Machine-learning estimates, not calculations

We ran ML-estimated r²SCAN+rVV10 on gallium telluride (201̄) deposited on potassium fluoride (100) and found that its work of separation (WoS) is 0.17 J m⁻².

We ran ML-estimated r²SCAN+rVV10 on nickel carbide (112̄3) deposited on sodium(110) and found that its work of separation (WoS) is 1.82 J m⁻².

We ran ML-estimated r²SCAN+rVV10 on the interface between palladium(111) and strontium fluoride (110) (remark: this method failed a lab check: a work of adhesion's change between two substrates) and found that its interfacial cleavage energy is 0.58 J m⁻².

We ran ML-estimated r²SCAN+rVV10 on rhombohedral lanthanum aluminate (011̄2) deposited on bismuth dioxide (100) and found that its work of separation (WoS) is 2.47 J m⁻².

When titanium diselenide (0001) deposited on Bi₄Se₃(0001) is calculated with ML-estimated r²SCAN+rVV10, the work of separation (WoS) is 0.38 J m⁻².

When P6/mmm MgB2(10-11) on P-3m1 Sb2Te(0001) is calculated with ML-estimated r²SCAN+rVV10, the work of separation (WoS) is 0.86 J m⁻².

We ran ML-estimated r²SCAN+rVV10 on tungsten disilicide (001) deposited on tantalum tetratelluride (100) and found that its work of separation (WoS) is 0.89 J m⁻².

When Fm-3m HoAs(100) on Fm-3m PmPo(100) is calculated with ML-estimated r²SCAN+rVV10, the work of separation (WoS) is 0.99 J m⁻².

When tin monosulfide (100) deposited on tellurium trioxide (011̄2) is calculated with ML-estimated r²SCAN+rVV10, the work of separation (WoS) is 1.72 J m⁻².

When molybdenum monocarbide (101̄0) deposited on AgScO₂(011̄2) is calculated with ML-estimated r²SCAN+rVV10 (remark: this method failed a lab check: work of separation), the work of separation (WoS) is 1.49 J m⁻².

When the interface between lithium(110) and β-gallia-structured gallium oxide (010) is calculated with ML-estimated r²SCAN+rVV10 (remark: this method failed a lab check: a work of adhesion's change between two substrates), the interfacial cleavage energy is 3.06 J m⁻².

We ran ML-estimated r²SCAN+rVV10 on P4/mmm TiAl(110) on Fm-3m Ir(111) and found that its work of separation (WoS) is 5.3 J m⁻².

We ran ML-estimated r²SCAN+rVV10 on Pm-3m FeCo(110) on P21/c Pt5Se4(001) and found that its work of separation (WoS) is 2.42 J m⁻².

When Nb₅N₆(0001) deposited on scandium dodecaboride (111) is calculated with ML-estimated r²SCAN+rVV10, the work of separation (WoS) is 3.62 J m⁻².

We ran ML-estimated r²SCAN+rVV10 on the interface between platinum(001) and barium tungstate (101) (remark: this method failed a lab check: a work of adhesion's change between two substrates) and found that its interfacial cleavage energy is 0.71 J m⁻².

When ScNi₂(100) deposited on Cu₆Sn₅(100) is calculated with ML-estimated r²SCAN+rVV10, the work of separation (WoS) is 2.95 J m⁻².